Estimates from a network trained on simulations for possibly hypothetical materials (not calculations):

## Ga₀.₈₇₅Al₀.₁₂₅N/Ga₀.₆₂₅In₀.₃₇₅N heterostructure (substrate: GaN(0001))
ML-HSE06 + SOC results
remark: this method failed a lab check
ΔEv (Al₀.₁₂₅Ga₀.₈₇₅N relative to In₀.₃₇₅Ga₀.₆₂₅N): -0.50 eV

## zinc selenide/Al₀.₈₇₅Ga₀.₁₂₅As₀.₉₃₇₅P₀.₀₆₂₅ heterostructure (substrate: Si₀.₉₆₈₇₅Sn₀.₀₃₁₂₅(001))
ML-HSE06 + SOC results
remark: this method failed a lab check
ΔEv (ZnSe relative to Al₀.₈₇₅Ga₀.₁₂₅As₀.₉₃₇₅P₀.₀₆₂₅): -0.49 eV